# Predictions of a model fitted to DFT for materials that may not exist

WRuSi4 (P-6m2) was studied in ML-DFT-r2SCAN, where its states at Fermi level with spin-orbit coupling equals 0.25 per eV per atom.
Within ML-DFT-r2SCAN, Fe$_{2}$BaGeN (Cmcm, orthorhombic) is found to have a cohesive energy of 4.4 eV/atom.